{"formula": "Ni9GeP8Pb2", "sg": "Pban", "xc": "ML-r2SCAN meta-GGA", "intraband plasma frequency [eV]": 3.88}
{"formula": "BeSiN₂(010) [Pna2₁] on top of GaF₃(011̄2) [R3̄c]", "xc": "ML-r²SCAN+rVV10 with HSE06 band edges", "VBO (film − the substrate) [eV]": 3.39}
{"formula": "amorphous La80Mo20 oxide", "xc": "ML-r2SCAN meta-GGA", "remark": "a learned potential made the glass", "ε(0)": 23.4}
{"formula": "ScRb₃Te₃", "sg": "C2/m", "xc": "ML-r2SCAN meta-GGA", "shear modulus [GPa]": 4.81}
{"formula": "junction between PbTiO₃ and Ba₀.₅Sr₀.₅TiO₃, coherently strained to (001)-oriented Sr₀.₅Pb₀.₅SnO₃", "xc": "an ML model of a dielectric-dependent hybrid+SOC", "remark": "this method failed a lab check", "CBO (second layer − the first layer) [eV]": 0.07}
{"formula": "AlCuPd₂", "sg": "Fm3̄m", "xc": "ML-r2SCAN meta-GGA", "intraband plasma frequency [eV]": 7.31}
{"formula": "MgLu₂O₄", "sg": "Cmcm", "xc": "ML-r2SCAN meta-GGA", "remark": "without LO-TO splitting", "highest-frequency Γ mode without LO–TO splitting [cm-1]": 658}
{"formula": "In₂AsP(110) covered by ZrMo₂", "xc": "ML-r2SCAN meta-GGA", "interfacial energy [J/m²]": -0.11}